Formula; Space group; Theory; Remark; Result
In0.25Al0.25Ga0.5Sb/In0.4375Ga0.5625As heterojunction grown on InP(001); -; ML-HSE06 with spin–orbit coupling; this method failed a lab check; conduction band offset (In0.4375Ga0.5625As relative to In0.25Al0.25Ga0.5Sb) -0.80 eV
P-3m1 MgI2(0001) on Pmc21 ScAlN2(100) [wurtzite (11-20)]; -; ML-r²SCAN+rVV10 with HSE06 band edges; -; valence band offset (MgI2 relative to ScAlN2) -2.17 eV
Sc3AlMo7N13; P63/mcm; ML-DFT (r2SCAN); -; bulk modulus K 283 GPa
germanium(110)/titanium diboride interface; -; ML-r²SCAN with HSE06 band edges; this method failed a lab check; φBn 0.48 eV